Estimates from a network trained on simulations for real and hypothetical materials (not simulated directly)

amorphous Si60Al28Y12 oxynitride with 36% N was studied in ML-r2SCAN (remark: a learned potential made the glass), where its estimated gap with tail states equals 3.52 eV.

P4/nmm LaOBr(001) on I4/mmm Ba2SnO4(001) was studied in ML-r²SCAN+rVV10 (remark: this method failed a lab check), where its work of separation equals 0.28 J/m².

NaYSi$_{2}$N$_{4}$ in No. 82 was studied in ML-HSE06, where its estimated band gap equals 4.56 eV.

Within ML-r2SCAN, copper dissolved at low concentration in fcc Ru is found to have a heat of solution from its element of 0.77 eV.

Within ML-r2SCAN, Zr$_{2}$IrTe$_{2}$ in No. 137 is found to have a resistivity at 300 K of 94 μΩ cm.

ScNiGa2 on ZnO(000-1) was studied in ML-r²SCAN with HSE06 band edges (remark: this method failed a lab check), where its electron barrier equals -0.02 eV.

Within ML-r2SCAN, LaSc$_{2}$Pt in No. 123 is found to have a plasma frequency of 3.89 eV.

Within ML-r2SCAN, Rb$_{2}$CdSn in No. 63 is found to have an electron effective mass of 0.56 m_e.

La$_{3}$Mg$_{7}$Co$_{4}$ in No. 12 was studied in ML-r2SCAN, where its plasma frequency equals 2.02 eV.

Ac$_{4}$Sc$_{3}$FeO$_{12}$ in No. 229 was studied in ML-r²SCAN, quasi-harmonic to first order, where its mean linear thermal expansion at 300 K by r2SCAN equals 9.8 10⁻⁶/K.

Sc$_{4}$As$_{4}$SeS$_{7}$O$_{8}$ in No. 5 was studied in ML-r²SCAN+rVV10, where its shear modulus equals 19.5 GPa.

the (001) Rh$_{2}$Ga surface in No. 62 was studied in ML-r²SCAN+rVV10, where its work function equals 4.72 eV.

MoTe$_{2}$ monolayer on an AuAl$_{2}$(111) electrode was studied in ML-r²SCAN+rVV10 with HSE06 band edges (remark: this method failed a lab check), where its electron barrier equals 0.54 eV.

MgAlCrS$_{4}$ in No. 74 (at a temperature of 300 K) was studied in ML-r2SCAN, where its isotopically pure lattice thermal conductivity equals 14.6 W/(m K).

Within ML-r2SCAN, Sr$_{2}$Nb$_{2}$O$_{7}$ in No. 46 is found to have an electronic permittivity of 4.56.

NaTi$_{4}$SiN$_{3}$ in No. 63 was studied in ML-r2SCAN, where its shear modulus equals 63 GPa.

The (11-1) surface of ScMoO4 in C2/c was studied in ML-RPBE, where its adsorption energy of H by RPBE equals -0.06 eV.

The (601) surface of NaAl(SeO4)2 in C2/m was studied in ML-PBEsol, where its ionization potential equals 8.03 eV.

Se-Ga-As-Ge glass (10 at.% Ga, 9 at.% As and 4 at.% Ge, balance Se) was studied in ML-r²SCAN+D3 (remark: a learned potential made the glass), where its formation energy equals -0.13 eV/atom.

Within ML-r2SCAN, HgGeTeO$_{6}$ in No. 163 is found to have a hole mass of 1.71 m_e.

Within ML-r²SCAN+rVV10, Ac2HfSc6Bi2S17 in Pmn21 is found to have a shear modulus of 37.1 GPa.

A Li-on-Ca substitution (Li$_{Ca}$) in SrCa$_{3}$Ge$_{2}$ in No. 26 was studied in ML-HSE06 (remark: further charges may be stable), where its transition level above valence band (0/-1) equals 0.00 eV.

Within an ML model of the study of adsorption in HSE06 (starting from r²SCAN's structures), the (211) Ag$_{2}$HgZn$_{2}$ surface in No. 107 is found to have an adsorption energy of CH3 by HSE06 of 1.07 eV.

Within ML-HSE06, YGa$_{3}$N$_{4}$ in No. 8 is found to have an electronic permittivity of 5.52.